## P63/mmc K3Bi(10-10) on Fddd RuGa2(010)
ML-r²SCAN+rVV10 with HSE06 band edges results
valence offset (film less substrate): -0.52 eV

## Fm-3m CrN(100) on P63/mmc MoS2(0001)
ML-r²SCAN+rVV10 with HSE06 band edges results
valence offset (film less substrate): 0.23 eV